Estimates, from a fitted model

For each compound: ML-estimated band gap [eV]; ML-estimated average atomic volume [Å³/atom]; ML-estimated formation enthalpy [eV/atom]
Al0.05Ga0.95I3 | 2.88, 41, -0.62
GaAs$_{0.98}$O$_{0.02}$ | 1.30, 23, -0.41
Ba$_{2.97}$Ca$_{0.03}$Yb$_2$O$_5$H$_2$ | 1.50, 16.3, -2.6
Ho0.2Er0.8Ni0.92Sb | 0.16, 21, -1.0
EuZnGeSe4 (Ama2) | 2.15, 26, -1.1
KO$_8$S$_2$Y | 7.58, 13.4, -2.4
BaCaMgSb2 | 0.91, 33, -1.1
Pr2MgSe4 | 2.09, 27, -2.0
CsS$_2$ | 2.59, 34, -0.9
RbSnI$_{2.64}$Cl$_{0.36}$ | 1.54, 42, -1.0
Pb$_{0.8}$Sr$_{0.2}$S | 1.19, 26, -0.9
CsHgSe$_3$Tb | 2.45, 31, -1.4
Al0.67Ga0.33P | 2.43, 20, -0.70
In$_{0.06}$Ti$_{0.94}$TlS$_2$ | 1.07, 22, -1.1
Ho$_3$Nb$_3$O$_{15}$Y$_2$ | 4.27, 12.5, -3.5
Nb$_{0.01}$Ga$_{0.99}$As$_{0.99}$P$_{0.01}$ | 1.37, 23, -0.40